Predictions of a model fitted to DFT for known or invented materials:

amorphous 88TeO2-12TiO2 (mol%) was studied in ML-r²SCAN (remark: a learned potential made the glass), where its estimated electronic band gap taking tail states into account equals 2.28 eV.
Within ML-RPBE, monoclinic HfInGa2 (10-2) (space group P2/m, #10) is found to have an energy of nitrogen adsorption with the revised Perdew–Burke–Ernzerhof (RPBE) functional of -0.65 eV.
Within ML-r²SCAN, a neutral Ni-site vacancy in hexagonal SrBe34NiSn4W4 (space group P-62m, #189) (Ni-rich growth conditions) is found to have a ΔE_f of 2.41 eV.
rhombohedral Sr2CuTaO6 (space group R-3m, #166) was studied in ML-r2SCAN+U, where its m_e* equals 4.7 m₀.
Mg4HgSiB4 (space group P-6m2) was studied in ML-r²SCAN, where its E_f equals -0.11 eV per atom.
Within ML-HSE06 + spin-orbit coupling, the Zn0.9375Cd0.0625O/Al0.875In0.125N interface on a (0001) GaN substrate (remark: this method failed a lab check) is found to have a valence-band offset (first layer minus the second layer) of 0.56 eV.
tetragonal MgGa2SnN4 (space group I-42m, #121) was studied in ML-r²SCAN, where its effective hole mass equals 1.10 m₀.
orthorhombic Sr2ScGaS5 (100) (space group Cmc2_1, #36) (from the bulk band edges) was studied in ML-HSE, where its ionisation energy equals 5.77 eV.
cubic RuBe4Si (space group F-43m, #216) was studied in ML-r²SCAN, where its ħω_p equals 2.25 eV.
Within ML-r2SCAN+rVV10, amorphous 56.6HfO2–15.6Ta2O5–27.7SiO2 (mol%) (remark: a learned potential made the glass) is found to have a ΔE_f of -3.31 eV per atom.
Within ML-GW (G₀W₀@r2SCAN), tetragonal Pb2AcBr2F5 (space group P4/nmm, #129) is found to have an estimated E_gap of 5.07 eV.
Within ML-r2SCAN+rVV10 with HSE06 band edges, α-In2Se3 monolayer (octahedral In down) on a Ti (0001) electrode (remark: this method failed a lab check) is found to have an electron Schottky barrier of 0.45 eV.